Machine-learning estimates for real and hypothetical materials (not first-principles results):

| Formula | Space group | Case | Theory | Result |
|---|---|---|---|---|
| orthorhombic Ca3As4 | Fdd2 | - | ML-r2SCAN+rVV10 | ρ_calc 4.07 g/cm³ |
| hexagonal SiIr3B2 | P6/mmm | - | ML-r²SCAN | vm 3.12 km s⁻¹ |
| orthorhombic NaPbClF2 | Cmcm | - | ML-r²SCAN | vibrational energy at 0 K 31.5 meV per atom |
| orthorhombic PtTiO4 | P2_12_12 | - | ML-r²SCAN | volume per atom 10.5 Å3/atom |
| orthorhombic BaNiPdO4 | Imma | - | ML-r2SCAN+U and HSE06 | frequency of the most intense IR-active phonon 502 cm^-1 |
| triclinic Cu3MgF8 | P1 | - | ML-r2SCAN+U and HSE06 | IIR of the strongest band 473 km/mol |
| cubic La2NiGa | F-43m | - | ML-r²SCAN | largest atomic magnetic moment 0.154 Bohr magnetons |
| AgSbSeS | Pna21 | - | ML-r²SCAN | formation energy with SOC -0.19 eV atom⁻¹ |
| orthorhombic BaSr2MoN4 | Pmn2_1 | - | ML-r2SCAN shifted to the HSE06 gap | refractive index at 589 nm 2.42 |
| Mg2SiO3Br2 | I4/m | - | ML-r²SCAN | hole effective mass along c 3.3 mₑ |
| cubic LiSr4B3N6 | Im-3m | - | ML-r²SCAN | vibrational energy at 0 K 81 meV per atom |
| tetragonal Ti12MnV4Pt12W3 | I4/mmm | - | ML-r²SCAN | ε2 at 0.5 eV excluding the intraband (Drude) term 76 |
| Ti12NbMg3 | P4/mmm | - | ML-r²SCAN | magnetic moment 0.001 μB/atom |
| monoclinic Zr2Si3Se4 | P2/m | - | ML-r2SCAN+rVV10 | bare intraband plasma frequency ħω_p 2.52 eV |
| monoclinic Sr3Lu2CoRu5 | C2 | - | ML-r²SCAN | bulk modulus 72 GPa |
| Ti3S4F | P1 | - | ML-r²SCAN | electronic density of states at the Fermi level N(EF) 0.320 per eV per atom |
| FeSbO | P21/c | - | ML-r²SCAN | vibrational free energy at 600 K -123 meV per atom |
| rhombohedral BaMn3(BSi3)4 | R32 | - | ML-r2SCAN+U | spin polarisation of the current -38 % |
| rhombohedral Au3TaSe2S2 | R-3 | - | ML-r²SCAN | hole-polaron mass m_pol 0.64 mₑ |
| Ca5Zn2Al | I4/mcm | - | ML-r²SCAN | C_abs/V of a small sphere in water (700–1350 nm) 5.37 μm²/μm³ |
| Cs2KEuBr6 | Fm-3m | - | ML-r2SCAN+rVV10 shifted to the HSE06 gap | direct-transition absorption onset at α = 1 × 10⁴ cm⁻¹ 1.86 eV |
| Sc4HgAu5 | P4/mmm | - | ML-r²SCAN | reflectivity for light of wavelength 550 nm 41.5 % |
| YMnGaO5 | Pbam | - | ML-r²SCAN | conduction-band density-of-states effective mass 3.7 mₑ |
| orthorhombic Lu3RuO7 | Amm2 | T/K = 300 | ML-r²SCAN | median phonon MFP for thermal transport 31.2 nm |